Machine-learning estimates, not calculations

| compound | symmetry | case | functional | remark | result |
|---|---|---|---|---|---|
| alpha-Al2O3 | R-3c | Cu on Al's site next to interstitial N | surrogate HSE06 hybrid DFT | shallow levels aren't counted | transition level above valence band (+1/0) 2.04 eV |
| alpha-quartz germanium dioxide | P3121 | defect pair of Li on the Ge site and Zn on the Ge site | ML-estimated HSE06 hybrid DFT | - | binding energy (positive if they attract) (between neutral defects) 2.46 eV |
| 4H-silicon carbide | - | defect pair of Cr on the Si site and F on the C site | ML-predicted HSE06 hybrid DFT | shallow levels aren't counted | transition level above valence band (+2/+1) 1.25 eV |
| α-gallium nitride | - | defect pair of Ca on the Ga site and a N self-interstitial | ML-predicted HSE06 hybrid DFT | shallow levels aren't counted | transition level below conduction band (+2/+1) 2.33 eV |
| monoclinic ordered Hf0.5Zr0.5O2 | Pc | defect pair of Sb on the Hf site and a Mn interstitial, alloy in an ordered configuration | ML-predicted HSE06 hybrid DFT | shallow levels aren't counted | transition level above valence band (-3/-4) 5.57 eV |
| zinc-blende GaAs | F-43m | Ca on Ga's site next to Ge on Ga's site | surrogate HSE06 hybrid DFT | - | binding energy (positive if they attract) (Ca_Ga(-1) + Ge_Ga(+1) → Ca_Ga–Ge_Ga(0)) 0.32 eV |
| B4 zinc oxide | - | defect pair of Hf on the Zn site and Sn on the Zn site | ML-estimated HSE06 hybrid DFT | - | binding energy (positive if they attract) (Fermi level at mid-gap) -1.64 eV |
| anatase titanium dioxide | I41/amd | defect pair of Mg on the Ti site and Na on the Ti site | ML-estimated HSE06 hybrid DFT | shallow levels aren't counted | transition level above valence band (0/-1) 1.15 eV |
| α-quartz silica | - | As(i) diffusion, q = 0 | ML-predicted r2SCAN meta-GGA | - | migration barrier 0.83 eV |
| diamond cubic silicon | Fd-3m | defect pair of Mg on a lattice site and Se on a lattice site | ML-predicted HSE06 hybrid DFT | - | binding energy (positive if they attract) (Mg_Si(-1) + Se_Si(+2) → Mg_Si–Se_Si(+1)) 2.12 eV |
| diamond-cubic germanium | - | defect pair of C on a lattice site and Sb on a lattice site | ML-HSE06 hybrid DFT | shallow levels aren't counted | transition level above valence band (+1/0) 0.64 eV |
| monoclinic gallium oxide | - | defect pair of Mo on the Ga site and a Ga self-interstitial | surrogate HSE06 hybrid DFT | - | binding energy (positive if they attract) (between neutral defects) 0.76 eV |
| HfO2 | Pca21 | La on Hf's site next to Lu on Hf's site | estimated HSE06 hybrid DFT | - | binding energy (positive if they attract) (between neutral defects) 0.73 eV |
| bixbyite yttrium oxide | - | Mn(i) diffusion, q = 0 | surrogate HSE06 hybrid DFT | - | migration barrier 0.71 eV |
| HfSiO4 | I41/amd | Nb on Si's site next to Si on Hf's site | surrogate HSE06 hybrid DFT | - | binding energy (positive if they attract) (Nb_Si(+1) + Si_Hf(+1) → Nb_Si–Si_Hf(+2)) 0.43 eV |
| 2H-tungsten disulfide | - | defect pair of Ba on the W site and Re on the W site | ML-predicted HSE06 hybrid DFT | - | binding energy (positive if they attract) (Ba_W(-1) + Re_W(+1) → Ba_W–Re_W(0)) 0.79 eV |
| zinc-blende ZnTe | - | V(Zn)-mediated Y(Zn) diffusion, q = -1 | ML-r2SCAN meta-GGA | - | migration barrier 1.49 eV |
| 2H-MoS2 | P63/mmc | Al on Mo's site next to Ti on Mo's site | estimated HSE06 hybrid DFT | shallow levels aren't counted | transition level below conduction band (-1/-2) 1.02 eV |
| sinoite (disilicon dinitride oxide) | - | defect pair of F on the N site and a Mn interstitial | estimated HSE06 hybrid DFT | shallow levels aren't counted | transition level above valence band (+3/+2) 1.38 eV |
| cubic diamond (carbon) | - | defect pair of Si on a lattice site and Sn on a lattice site | estimated HSE06 hybrid DFT | - | binding energy (positive if they attract) (Fermi level at the conduction band's bottom) -3.18 eV |
| α-calcium fluoride | - | defect pair of Ta on the Ca site and a Cu interstitial | surrogate HSE06 hybrid DFT | - | binding energy (positive if they attract) (Ta_Ca(+3) + Cu_i(+1) → Ta_Ca–Cu_i(+4)) -0.56 eV |
| monoclinic IGZO | P2/m | defect pair of W on the In site and a Cr interstitial, alloy in an ordered configuration | ML-HSE06 hybrid DFT | - | binding energy (positive if they attract) (W_In(+3) + Cr_i(+2) → W_In–Cr_i(+5)) -1.35 eV |
| zinc-blende ZnSe | - | defect pair of Be on the Zn site and a N interstitial | ML-HSE06 hybrid DFT | - | binding energy (positive if they attract) (Be_Zn(0) + N_i(+1) → Be_Zn–N_i(+1)) 0.56 eV |
| cuprite cuprous oxide | - | defect pair of C on the Cu site and a Fe interstitial | ML-estimated HSE06 hybrid DFT | - | binding energy (positive if they attract) (C_Cu(0) + Fe_i(+1) → C_Cu–Fe_i(+1)) 1.98 eV |